Machine-learning estimates, not calculations

Calculations on the ZrSi2 (001) (Cmcm)/Bi4Se3 (0001) (R-3m) interface with estimated r²SCAN+rVV10 yield an ideal work of separation of 0.7 J/m2. With estimated r²SCAN+rVV10, we obtain for the BaTe3 (001) (P-42_1m)/LiF (100) (Fm-3m) interface an ideal work of separation of 0.2 J/m2.